At ambient conditions the ML-estimated forbidden gap of AsGePd is 0.78 electron volts.

At ambient conditions the ML-estimated forbidden gap of Ba$_3$TiSb$_3$I$_3$O$_8$ is 2.75 electron volts.

At ambient conditions the ML-estimated forbidden gap of Tl0.8K0.2TmSe2 is 1.52 electron volts.